{"formula": "Tl2Cu2SnTe4", "sg": "Fmm2", "case": "(010) surface", "xc": "ML-DFT-r2SCAN", "ionization energy [eV]": 4.1}